Sr0.5Pb0.5SnO3/K0.5Ag0.5NbO3 on NdScO3(001) / an ML model of a dielectric-dependent hybrid + SOC (remark: this method failed a lab check) / ΔE_c (K₀.₅Ag₀.₅NbO₃ relative to Sr₀.₅Pb₀.₅SnO₃): -0.84 eV
SrGeO₃/PbHf₀.₅Ti₀.₅O₃ (substrate: LaSc₀.₂₅In₀.₇₅O₃(001)) / an ML model of a dielectric-dependent hybrid + SOC (remark: this method failed a lab check) / ΔE_c (PbHf₀.₅Ti₀.₅O₃ relative to SrGeO₃): 1.96 eV
PbZr0.25Ge0.75O3/SrZr0.25Ti0.75O3 on NaTa0.5Sb0.5O3(001) / an ML model of a dielectric-dependent hybrid + SOC (remark: this method failed a lab check) / ΔE_c (SrZr₀.₂₅Ti₀.₇₅O₃ relative to PbZr₀.₂₅Ge₀.₇₅O₃): -0.27 eV
NaTaO₃/Ba₀.₅Ca₀.₅Sn₀.₂₅Ge₀.₇₅O₃ (substrate: LaGa₀.₂₅Sc₀.₇₅O₃(001)) / an ML model of a dielectric-dependent hybrid + SOC (remark: this method failed a lab check) / ΔE_c (Ba₀.₅Ca₀.₅Sn₀.₂₅Ge₀.₇₅O₃ relative to NaTaO₃): -1.47 eV
KNbO3/PbZr0.25Ti0.75O3 on Ba0.5Ca0.5HfO3(001) / an ML model of a dielectric-dependent hybrid + SOC (remark: this method failed a lab check) / ΔE_c (PbZr₀.₂₅Ti₀.₇₅O₃ relative to KNbO₃): 0.35 eV
KTa₀.₂₅Nb₀.₇₅O₃/K₀.₅Na₀.₅NbO₃ (substrate: SrZr₀.₇₅Sn₀.₂₅O₃(001)) / an ML model of a dielectric-dependent hybrid + SOC (remark: this method failed a lab check) / ΔE_c (K₀.₅Na₀.₅NbO₃ relative to KTa₀.₂₅Nb₀.₇₅O₃): -0.03 eV
Sr0.5Pb0.5Zr0.5Hf0.5O3/CaZrO3 on AgNbO3(001) / an ML model of a dielectric-dependent hybrid + SOC (remark: this method failed a lab check) / ΔE_c (CaZrO₃ relative to Sr₀.₅Pb₀.₅Zr₀.₅Hf₀.₅O₃): 0.91 eV
β-Al₀.₂₅In₀.₅Ga₁.₂₅O₃/β-Al₀.₇₅In₀.₂₅GaO₃ (substrate: β-Al₁.₅In₀.₅O₃(010)) / an ML model of a dielectric-dependent hybrid + SOC (remark: this method failed a lab check) / ΔE_c (β-Al₀.₇₅In₀.₂₅GaO₃ relative to β-Al₀.₂₅In₀.₅Ga₁.₂₅O₃): 0.84 eV
BaSnO₃/LaScO₃ (substrate: KNb₀.₇₅Sb₀.₂₅O₃(001)) / an ML model of a dielectric-dependent hybrid + SOC (remark: this method failed a lab check) / ΔE_c (LaScO₃ relative to BaSnO₃): 3.25 eV
β-(In₀.₁₂₅Ga₀.₈₇₅)₂O₃/β-Al₀.₇₅In₀.₅Ga₀.₇₅O₃ (substrate: β-In₀.₂₅Ga₁.₇₅O₃(2̄01)) / an ML model of a dielectric-dependent hybrid + SOC (remark: this method failed a lab check) / ΔE_c (β-Al₀.₇₅In₀.₅Ga₀.₇₅O₃ relative to β-In₀.₂₅Ga₁.₇₅O₃): 0.31 eV
PbZrO3/Sr0.5Ca0.5ZrO3 on PrScO3(001) / an ML model of a dielectric-dependent hybrid + SOC (remark: this method failed a lab check) / ΔE_c (Sr₀.₅Ca₀.₅ZrO₃ relative to PbZrO₃): 1.31 eV
β-(Al₀.₇₅In₀.₂₅)₂O₃/β-AlGaO₃ (substrate: β-Al₀.₇₅In₀.₅Ga₀.₇₅O₃(001)) / an ML model of a dielectric-dependent hybrid + SOC (remark: this method failed a lab check) / ΔE_c (β-AlGaO₃ relative to β-Al₁.₅In₀.₅O₃): 0.00 eV